Rough figures, taken from calculations and perturbed at random

| crystal | system | method | remark | +1/0 charge-state transition energy above the VBM [eV] |
|---|---|---|---|---|
| baddeleyite-type HfO2 | Lu occupying one Hf site and a single F interstitial side by side | approximate HSE06 | Lu_Hf–F_i(+1) can rearrange into a lower defect; the host may rearrange around Lu_Hf–F_i(+1); a lower state of Lu_Hf–F_i(+1) may be missing; Lu_Hf–F_i(0) can rearrange into a lower defect; the host may rearrange around Lu_Hf–F_i(0); Lu_Hf–F_i can rearrange into a lower defect | 0.66 |